Values estimated by a neural network for known or invented materials (not calculations).

According to ML-r2SCAN meta-GGA, Y4Sb2Pd2Rh12Au13 [P-3m1] has an absorptive part of the interband relative permittivity at 1.25 eV of 33. At the ML-r2SCAN meta-GGA level, In4PdRh2 [P2/m] shows an absorptive part of the interband relative permittivity at 1.25 eV of 17. At the ML-r2SCAN meta-GGA level, HfMnAgSn3 [P6/mmm] shows an absorptive part of the interband relative permittivity at 1.25 eV of 34. At the ML-r2SCAN meta-GGA level, LaScHf2 [P4/mmm] shows an absorptive part of the interband relative permittivity at 1.25 eV of 36. At the ML-r2SCAN meta-GGA level, Hf24Ga24Ge16PdPt7 [R-3m] shows an absorptive part of the interband relative permittivity at 1.25 eV of 26. At the ML-r2SCAN meta-GGA level, Pt2NdGe2 [P4/nmm] shows an absorptive part of the interband relative permittivity at 1.25 eV of 22. According to ML-r2SCAN+rVV10, YbHgSn2P2 [P-3m1] has an absorptive part of the interband relative permittivity at 1.25 eV of 16. According to ML-r2SCAN meta-GGA, Ni12Cu2Ga4Zn3Y3 [R3] has an absorptive part of the interband relative permittivity at 1.25 eV of 32. At the ML-r2SCAN meta-GGA level, Ga4AuCu3Ca2 [P-4m2] shows an absorptive part of the interband relative permittivity at 1.25 eV of 25. According to ML-r2SCAN meta-GGA, V3W [Pm-3n] has an absorptive part of the interband relative permittivity at 1.25 eV of 47. At the ML-r2SCAN meta-GGA level, TbPdAuAl [Cc] shows an absorptive part of the interband relative permittivity at 1.25 eV of 28. According to ML-r2SCAN meta-GGA, Al8Mn4U [Cmm2] has an absorptive part of the interband relative permittivity at 1.25 eV of 36. According to ML-r2SCAN meta-GGA, PtGdGe [P6_3/mmc] has an absorptive part of the interband relative permittivity at 1.25 eV of 19. At the ML-r2SCAN meta-GGA level, In8AgFe2 [P4/mmm] shows an absorptive part of the interband relative permittivity at 1.25 eV of 48. At the ML-r2SCAN meta-GGA level, Au2NbTaSc [I-4m2] shows an absorptive part of the interband relative permittivity at 1.25 eV of 32. At the ML-r2SCAN meta-GGA level, CoRuMg2La6 [P-62m] shows an absorptive part of the interband relative permittivity at 1.25 eV of 30. According to ML-r2SCAN meta-GGA, Ba4SiAgPd2 [C2/m] has an absorptive part of the interband relative permittivity at 1.25 eV of 17. According to ML-r2SCAN meta-GGA, Ga5In2Ti4 [Immm] has an absorptive part of the interband relative permittivity at 1.25 eV of 31. According to ML-r2SCAN meta-GGA, HfNiSi2 [Cmcm] has an absorptive part of the interband relative permittivity at 1.25 eV of 33. At the ML-r2SCAN meta-GGA level, Au2Pd3 [R-3c] shows an absorptive part of the interband relative permittivity at 1.25 eV of 32. At the ML-r2SCAN meta-GGA level, CuAg5Au2 [Pbam] shows an absorptive part of the interband relative permittivity at 1.25 eV of 2.9. According to ML-r2SCAN meta-GGA, Ca6Zn5Ge [Cmmm] has an absorptive part of the interband relative permittivity at 1.25 eV of 15. According to ML-r2SCAN meta-GGA, Y4PNSe2 [P2/m] has an absorptive part of the interband relative permittivity at 1.25 eV of 8. At the ML-r2SCAN meta-GGA level, Pd3AgZn14Ti21Sr9 [R3] shows an absorptive part of the interband relative permittivity at 1.25 eV of 30. At the ML-r2SCAN meta-GGA level, ScCu3Y4 [Pmm2] shows an absorptive part of the interband relative permittivity at 1.25 eV of 28. According to ML-r2SCAN meta-GGA, NiCoHfSi2 [I-4m2] has an absorptive part of the interband relative permittivity at 1.25 eV of 23. According to ML-r2SCAN meta-GGA, OsRe2Ti3C4 [P6_3/mmc] has an absorptive part of the interband relative permittivity at 1.25 eV of 25. At the ML-r2SCAN meta-GGA level, AlMgScGe2 [P3m1] shows an absorptive part of the interband relative permittivity at 1.25 eV of 17. At the ML-r2SCAN meta-GGA level, In2MgLa3 [P4/mmm] shows an absorptive part of the interband relative permittivity at 1.25 eV of 38. According to ML-r2SCAN meta-GGA, VTi3C2As2 [P3m1] has an absorptive part of the interband relative permittivity at 1.25 eV of 30. At the ML-r2SCAN meta-GGA level, Eu3Mg9Pt2 [Immm] shows an absorptive part of the interband relative permittivity at 1.25 eV of 25. According to ML-r2SCAN meta-GGA, Au3Pd3Mg2 [Pmmm] has an absorptive part of the interband relative permittivity at 1.25 eV of 32.